Properties predicted by machine learning for materials that may not exist.

[ML-HSE06+SOC] Ge/AlP0.75As0.25 heterostructure on a (001) GaAs substrate (remark: this method failed a lab check): electron barrier from the first layer into the second = -0.35 eV